Q: What does ML-r2SCAN+rVV10 give for amorphous 60Nb₂O₅·32SrO·8SiO₂ (remark: a learned potential made the glass)?
A: The modulus of elasticity is 63 GPa.